Predictions of a model fitted to DFT for possibly hypothetical materials (not calculations)

compound & theory & remark & electron barrier from the first layer into the second [eV] \\
\hline
MgS/HgZnS (Hg fraction 0.25) interface grown on In$_{0.344}$Ga$_{0.656}$P(001) & ML-HSE06 + SOC & this method failed a lab check & -1.10 \\
In$_{0.375}$Ga$_{0.625}$As$_{0.875}$Sb$_{0.125}$/Al$_{0.5625}$Ga$_{0.4375}$As$_{0.375}$Sb$_{0.625}$ interface grown on GaAs(001) & ML-HSE06 + SOC & this method failed a lab check & 0.52 \\
AlPSb (Sb fraction 0.75)/In$_{0.625}$Al$_{0.3125}$Ga$_{0.0625}$P interface grown on GaAs(001) & ML-HSE06 + SOC & this method failed a lab check & 0.29 \\
InGaP (In fraction 0.3125)/AlAs interface grown on GaAs$_{0.75}$P$_{0.25}$(001) & ML-HSE06 + SOC & this method failed a lab check & -0.26 \\